Properties predicted by machine learning for known or invented materials (not calculations):

| crystal | symmetry | system | theory | remark | result |
|---|---|---|---|---|---|
| triclinic W₃Al₂TiZrO₁₇ | P1̄ | - | ML-r2SCAN+rVV10 | - | stiffness matrix element C12 58 GPa |
| orthorhombic C₈H₇BF₃Rb | Pca2₁ | - | ML-r2SCAN+rVV10 shifted to the HSE06 gap | - | direct absorption onset at α = 10 μm⁻¹ 4.41 eV |
| cubic Mg₄LaCa | F4̄3m | - | ML-r2SCAN meta-GGA | - | K 34 GPa |
| rhombohedral GaNdTe₂ | R3̄m | 300 K | ML-r2SCAN+rVV10 | - | phonon thermal conductivity κ_ph in grains of size 100 nm 1.07 W/(m·K) |
| monoclinic LaCa₂KBr₈ | P2/m | - | ML-r2SCAN+rVV10 shifted to the HSE06 gap | - | estimated onset energy in excess of the band gap E_g 0.163 eV |
| orthorhombic Au₂FeAl₂ | I222 | - | ML-r2SCAN meta-GGA | - | imaginary part of the dielectric constant at a wavelength of 633 nm 23.2 |
| orthorhombic ScLa₂AgS₅ | Cmc2₁ | - | ML-r2SCAN shifted to the HSE06 gap | - | maximum theoretical PV efficiency for a 0.5-micrometer-thick absorber (direct absorption only) 16.8 % |
| tetragonal PdTiSc₂ | P4/mmm | - | ML-r2SCAN meta-GGA | - | imaginary dielectric function ε_2 (interband only) at 1.25 eV 29.4 |
| monoclinic Rh₇Y₄Sb₆ | C2/m | - | ML-r2SCAN meta-GGA | - | reflectance at the dip minimum 42.6 % |
| monoclinic zirconium trisulphide | P2₁/m | N_S | ML-r2SCAN+rVV10 with HSE06 band edges | further charges may be stable | donor ionization energy (+1/0) 1.46 eV |
| NbMgBi2 | P-3m1 | - | ML-r2SCAN meta-GGA | - | color coordinate L* 74.0 |
| SrMgSi2Ag4Te6Se2 | Cm | - | ML-r2SCAN+rVV10 and r2SCAN | - | max. thickness-shear k² 6.3 % |